| compound | symmetry | functional | remark | result |
|---|---|---|---|---|
| RbNaAl2Cl8 | C2/m | ML-r²SCAN+rVV10 | - | effective hole mass 5.6 m_e |
| CrFe6AgSe2O17 | P-1 | ML-r²SCAN+U | - | effective hole mass 10.5 m_e |
| a-Al0.63Zr0.2Si0.17O1.69 | - | ML-r²SCAN+rVV10 | a learned potential made the glass | energy of formation -3.26 eV/atom |
| a-Se0.53Hf0.32Sb0.15 | - | ML-r²SCAN+rVV10 | a learned potential made the glass | Young's modulus (Y) 48.3 GPa |